Surrogate-model predictions

When Pnnm CrB4(100) on Pmmn Cu3Ge(001) is calculated with estimated r2SCAN+rVV10, the separation work is 3.5 J/m². We ran estimated r2SCAN+rVV10 on tetragonal NbAs(101)/cubic TiCoSb(110) (remark: this method failed a lab check: work of separation) and found that its separation work is 2.7 J/m². We ran estimated r2SCAN+rVV10 on Pnma Sb2S3(101) on Fm-3m MnSe(100) and found that its separation work is 0.6 J/m². When MgTiO₃(0001) with a La(001) overlayer is calculated with estimated r2SCAN+rVV10 (remark: this method failed a lab check: a work of adhesion's change between two substrates), the ideal work of separation (W_sep) is 1.4 J/m². When hexagonal PtSn(101̄1)/cubic InTe(111) is calculated with estimated r2SCAN+rVV10, the separation work is 1.8 J/m². When Pnma TiB(210) on Fm-3m GdSb(100) is calculated with estimated r2SCAN+rVV10, the separation work is 2.2 J/m². When tetragonal In₂S₃(001)/cubic PrN(100) is calculated with estimated r2SCAN+rVV10, the separation work is 1 J/m². We ran estimated r2SCAN+rVV10 on TiB(101) with a Sr(111) overlayer (remark: this method has passed no lab check, and failed one on pairs that react) and found that its ideal work of separation (W_sep) is 2 J/m². We ran estimated r2SCAN+rVV10 on diamond-type C(111) with a K(110) overlayer (remark: this method failed its lab check) and found that its ideal work of separation (W_sep) is 0.8 J/m². When O-ended PtCoO₂(0001) with a CuAu(101) overlayer is calculated with estimated r2SCAN+rVV10 (remark: this method has passed no lab check, and failed one on pairs that react), the ideal work of separation (W_sep) is 2.6 J/m². We ran estimated r2SCAN+rVV10 on orthorhombic V₂C(111)/hexagonal ThIr₅(112̄1) and found that its separation work is 5 J/m². When cubic YZn(100)/orthorhombic K₂PtS₂(011) is calculated with estimated r2SCAN+rVV10 (remark: this method failed a lab check: work of separation), the separation work is 1 J/m².